Approximate values: calculated results with some random noise added.

In this work, the valence band offset ΔEv (positive if lower in the substrate) for a BaCu₂O₂(001) [I4₁/amd]/GeTe(100) [Fm3̄m] stack at the approximate r2SCAN+rVV10 with HSE06 band edges level is -1.4 eV.
Approximate DFT (r2SCAN) | P in place of As at the interface of Al0.25Ga0.75As on GaAs(001) (1.56×10¹⁴ per cm²) | segregation energy E_seg from the Al₀.₂₅Ga₀.₇₅As interior | 0.05 eV
The short answer is that the approximate r2SCAN+rVV10 with HSE06 band edges conduction band offset ΔEc (positive if lower in the substrate) for Pnma CaMnO3(010) on I41/amd TiO2(112) is about -1.99 eV.
The approximate hybrid DFT (HSE06) value of the complex binding energy (EF = Ev + Eg/2, > 0 is attractive) for Al replacing La complexed with Al replacing La (Al_La–Al_La) in A-lanthanum oxide is about 0.71 eV.
We report the approximate r2SCAN+rVV10 with HSE06 band edges conduction band offset ΔEc (positive if lower in the substrate) for R-3c TeO3(01-12) on Cmc21 Si2N2O(110) as -4.0 eV.
With approximate DFT (r2SCAN), the impurity energy in bulk germanium relative to bulk silicon for interstitial Br at the Ge/Si(110) interface (1.59 × 10¹⁴ atoms per square centimeter) (remark: another sort of site lies lower) is -0.28 eV.
This section concerns Si on Al's site next to interstitial H in zinc-blende AlAs (F-43m), whose metastable ε(1+/2+) − Ev in approximate hybrid DFT (HSE06) is 1.14 eV.
We consider VH2 on GaAs(001) (remark: this method failed its lab check), for which the approximate r2SCAN with HSE06 band edges n-SBH is 0.15 eV.
Within the approximate r2SCAN+rVV10 approximation, the work of separation per unit area for I4/mmm Ca4P2O(001) on I23 Bi12SiO20(100) takes the value 1.24 J m⁻².
The approximate DFT (r2SCAN) metastable ε(4+/5+) − Ev for P replacing Si complexed with N replacing O (P_Si–N_O) in hafnon (hafnium silicate) (remark: N_O–P_Si(+5) may not be converged) is about 0.89 eV.
For phosphorene on PtSeTe, the conduction band offset ΔEc (positive if lower in the bottom layer) expected from approximate r2SCAN+rVV10 with HSE06 band edges is -0.8 eV.
The approximate hybrid DFT (HSE06) data give the energy barrier for three-dimensional migration for Al migration by the vacancy mechanism in Si (Fd-3m, diamond-cubic, on Si's site, paired with a vacancy of Si, charge 0, unpaired electrons: 1) as about 1.7 eV.
